## hexagonal Mn4Hf5Na2N11 (P63/mmc)
ML-r²SCAN results
energy of formation: -1.23 eV per atom

## orthorhombic ZrCu3Te2S2 (Cmm2)
ML-r²SCAN results
predicted band gap: 0.00 eV

## monolayer BiOCl on Pb(110)
ML-r²SCAN+rVV10 results
unrelaxed work of separation: 0.28 J/m²

## AlN (10-10)–FeB4 interface
ML-r²SCAN with HSE06 band edges results
remark: this method failed a lab check
electron barrier: 2.41 eV